Values estimated by a neural network for possibly hypothetical materials:

## LaSc0.25Y0.75O3/Ba0.5Pb0.5SnO3 heterojunction, coherently strained to (001)-oriented YScO3
an ML model of a dielectric-dependent hybrid + SOC results
remark: this method failed a lab check
valence band offset (LaSc0.25Y0.75O3 relative to Ba0.5Pb0.5SnO3): 0.02 eV

## NaLuSiO4 (Pnma)
ML-DFT (r2SCAN) results
effective hole mass: 3.4 mₑ